Machine-learning estimates for possibly hypothetical materials (not first-principles results):

When BaCeAgTe2Se in Cmcm is calculated with ML-r2SCAN+rVV10, the modulus of rigidity (G) is 24 GPa. We ran ML-r2SCAN+rVV10 on Cs4Pu2Br9Cl3 in P31m and found that its modulus of rigidity (G) is 6 GPa. We ran ML-r2SCAN on Nb4Te3Br5 in P1 and found that its modulus of rigidity (G) is 17 GPa. When La2Ta2MnZn2WO14 in R3 is calculated with ML-r2SCAN, the modulus of rigidity (G) is 57 GPa. When Li3PO4 in Pmn21 is calculated with ML-r2SCAN+rVV10, the modulus of rigidity (G) is 47 GPa. We ran ML-r2SCAN on Y2NiAgAs4 in Cm and found that its modulus of rigidity (G) is 40 GPa. When Y2Ta2TlCoS7 in P212121 is calculated with ML-r2SCAN+rVV10, the modulus of rigidity (G) is 37 GPa. We ran ML-r2SCAN on MoGaAl in Cmcm and found that its modulus of rigidity (G) is 114 GPa. When MnHfIr2 in P4/mmm is calculated with ML-r2SCAN, the modulus of rigidity (G) is 103 GPa. When lacunar spinel AlV4S8 in F-43m is calculated with ML-r2SCAN, the modulus of rigidity (G) is 50 GPa. When PbPSeSF in P-1 is calculated with ML-r2SCAN+rVV10, the modulus of rigidity (G) is 12 GPa. When YNbSb3 in Pna21 is calculated with ML-r2SCAN, the modulus of rigidity (G) is 42 GPa. When Mg14SnBi in P-6m2 is calculated with ML-r2SCAN, the modulus of rigidity (G) is 17 GPa. When Y5Mg2Cd3 in C2/m is calculated with ML-r2SCAN, the modulus of rigidity (G) is 26 GPa. When Pt9Au17Sb in R3m is calculated with ML-r2SCAN, the modulus of rigidity (G) is 30 GPa. We ran ML-r2SCAN on Ca2Pd3Ga in R-3m and found that its modulus of rigidity (G) is 38 GPa.